Surrogate-model predictions

Formula	Theory	Remark	Work of separation W_sep [J/m2]
P6/mmm ScB2(0001) on P4/mmm CoPt(100)	estimated r2SCAN+rVV10	-	5.23
Fm-3m Co(111) on Cmcm Ta3N5(001)	estimated r2SCAN+rVV10	this method failed a lab check: work of separation	2.24
FePd(001) [P4/mmm]/Ni₂In₃(011̄1) [P3̄m1] stack	estimated r2SCAN+rVV10	-	3.03
CuPd(110) bonded to BiOCl(001)	estimated r2SCAN+rVV10	this method failed a lab check: a work of adhesion's change between two substrates	0.62
PdHg(101) [P4/mmm]/KI(110) [Fm3̄m] stack	estimated r2SCAN+rVV10	this method failed a lab check: work of separation	0.54
Co₂MnSi(111) [Fm3̄m]/BaTe₂(112) [I4/mcm] stack	estimated r2SCAN+rVV10	this method failed a lab check: work of separation	1.81
TbTe(100) [Fm3̄m]/NdGa₂(101̄2) [P6/mmm] stack	estimated r2SCAN+rVV10	-	1.55
I4/mmm In(101) on I-4 ZnGa2Te4(100)	estimated r2SCAN+rVV10	this method failed a lab check: work of separation	0.62